Within ML-r2SCAN+rVV10, the (001) surface of Mg15FeS48 (Cm) is found to have a surface energy of 0.2 J/m^2.